formula  symmetry  case  functional  remark  result
FrRb3S2  P-4m2  -  ML-r2SCAN+rVV10  -  me* 0.3 m_e
InSbS3(001) on top of NiSb(10-11)  -  -  ML-r2SCAN+rVV10  this method failed a lab check  work of separation 1.1 J/m²
(110) HgZnSn2P4 surface  I-4  from the bulk band edges  ML-r²SCAN  -  ionization energy 5.3 eV
glassy Al2O3-ZrO2-Nb2O5-Y2O3 (molar ratio 23.3:45:22.5:9.3)  -  -  ML-r2SCAN+rVV10  a learned potential made the glass  dens. 4.7 g/cc